Estimates from a network trained on simulations for possibly hypothetical materials

When Sr4NTe2 (I4/mmm) is calculated with ML-r²SCAN+rVV10, the mean interband ε2 from 800 to 2500 nm is 5.2.